# Predictions of a model fitted to DFT

Calculations on monoclinic Rb2PaF7 (rubidium protactinium fluoride) in C2/c with ML-r2SCAN meta-GGA yield a static dielectric constant of 9.

Calculations on tetragonal Ca2GeB2O7 in P-421m with ML-r2SCAN meta-GGA yield a static dielectric constant of 9.

Calculations on orthorhombic AlCrSe3 (aluminum chromium selenide) in Pnma with ML-r2SCAN, with PBEsol+U's ε∞ yield a static dielectric constant of 10.

With ML-r2SCAN and r2SCAN+rVV10, we obtain for orthorhombic lanthanum sulfide bromide (LaSBr) in Ccce a static dielectric constant of 13.